Surrogate-model predictions

{"compound": "4H-SiC", "system": "Pt on Si's site next to Sc on Si's site", "method": "ML-predicted HSE06", "complex binding energy, Pt_Si(0) + Sc_Si(-1) → Pt_Si–Sc_Si(-1) [eV]": 0.2}
{"compound": "wurtzite GaN", "space_group": "P63mc", "system": "In replacing a Ga atom next to interstitial Na", "method": "ML-HSE06", "binding energy with the Fermi level at the valence band's top [eV]": 0.07}